Machine-learning estimates, not calculations

crystal & symmetry & system & functional & remark & result \\
\hline
ZB InP & - & As substituting for P next to the Ti-on-In substitution & ML-predicted HSE06 & shallow levels aren't counted & distance of the +1/0 level below the conduction band 0.37 eV \\
zircon, ZrSiO4 & - & Cl_O-Fe_i complex & ML-predicted HSE06 & shallow levels aren't counted & +1/-1 transition level relative to the CBM (downward) 0.94 eV \\
bixbyite In2O3 & - & S_O-Mn_i pair & estimated HSE06 & shallow levels aren't counted & transition level below conduction band (+3/+2) 1.27 eV \\
α-Al2O3 & R-3c & interstitial Cr next to interstitial Ni & estimated HSE06 & shallow levels aren't counted & E_C − ε(0/-1) 0.73 eV \\
fluorite CeO2 & - & Cu_Ce substitution paired with Hf at a Ce site & ML-predicted HSE06 & shallow levels aren't counted & energy of the -1/-2 transition below the conduction band bottom 1.91 eV \\
bulk 2H-MoS2 & - & Ge_Mo substitutional defect adjacent to an empty S lattice site & ML-estimated HSE06 & shallow levels aren't counted & CBM-referenced depth of ε(0/-1) 1.3 eV \\
β-Si3N4 & - & substitutional As on the N sublattice beside an Al_Si substitution & ML-predicted HSE06 & shallow levels aren't counted & +3/+2 thermodynamic level below the CBM 5.41 eV \\
silicon & - & Ru_Si-Zn_Si complex & estimated HSE06 & shallow levels aren't counted & E_C − ε(+1/0) 1.06 eV \\